## LiScTe6Ti2 [Cmc21]
ML-r2SCAN meta-GGA results
atomisation energy per atom: 3.85 eV/atom

## Nb3Se [I-4]
ML-r2SCAN meta-GGA results
atomisation energy per atom: 5.86 eV/atom

## Ge6Ir2LaNi2S3 [P6/mmm]
ML-r2SCAN+rVV10 results
atomisation energy per atom: 5.08 eV/atom

## Cr4TiV5 [P4/mmm]
ML-r2SCAN meta-GGA results
atomisation energy per atom: 4.21 eV/atom